Estimates from a network trained on simulations (not simulated directly).

formula & theory & remark & mean bond length [Å] \\
\hline
amorphous C4Fe92Pb4 alloy & ML-r2SCAN meta-GGA & a learned potential made the glass & 2.601 \\
a-Hf0.64Al0.25Ta0.11O1.93 & ML-r2SCAN+rVV10 & a learned potential made the glass & 2.037 \\
a-Bi0.78Pb0.22O1.39 & ML-r2SCAN+rVV10 & a learned potential made the glass & 2.270 \\
amorphous Si56C44 at 2.644 g/cm³ & ML-r2SCAN+rVV10 & a learned potential made the glass & 1.984 \\
a-Si0.6Al0.4OxNy (N/(N+O) = 0.62) & ML-r2SCAN+rVV10 & a learned potential made the glass & 1.772 \\
a-Ta0.49Zn0.3Zr0.21O1.945 & ML-r2SCAN+rVV10 & a learned potential made the glass & 2.017 \\
amorphous Hf11P12Ta77 alloy & ML-r2SCAN meta-GGA & a learned potential made the glass & 2.973 \\
a-Zn0.61In0.22W0.17O1.45 & ML-r2SCAN+rVV10 & a learned potential made the glass & 2.007 \\